This document contains no calculations or measurements, only machine-learned estimates of what each named method would give. Some random noise has been added.

For a system consisting of a layer of W(110) on a substrate of YAlO3(010) (orthorhombic perovskite structure) with 3.6 N atoms per square nanometre sandwiched between them (remark: this method failed a lab check: a work of adhesion's change between two substrates), the estimated r2SCAN+rVV10 relaxed separation energy per unit area is 2.7 J/m².
We report the estimated HSE06 defect-defect binding energy for the Hf interstitial with one Co atom in an interstitial position as its nearest neighbour in SrTiO3 (I4/mcm) (remark: all defects neutral) as 0.4 eV.
With exchange and correlation described by estimated r2SCAN, the segregation energy (best interface site versus semiconductor bulk, negative values favour pile-up) for the Mg-on-Si substitution at the interface of Si(001) with an overlayer of Sb (arsenic type) (remark: an idealized interface) is about -1.6 eV.
Estimated HSE06 neutral complex binding energy for a pair of adjacent defects in hexagonal La2O3 comprising Ta at a site normally held by La and a single C interstitial: about 3.9 eV.
Estimated HSE06 | a complex of a substitutional Au atom and substitutional Ca on the Si site at nearest-neighbour separation in Si | neutral-state binding energy | 1.4 eV
This section concerns substitutional As on the N site in the first coordination shell of the Cr_Ga substitutional defect in GaN, whose pair binding energy (energy of the isolated neutral defects minus that of the neutral pair) in estimated HSE06 is 1.3 eV.
The estimated HSE06 result for the binding energy (neutral pair relative to its separate neutral parts, positive if bound) of a complex of As occupying one Sn site and interstitial Mo at nearest-neighbour separation in litharge-type SnO is 2.74 eV.
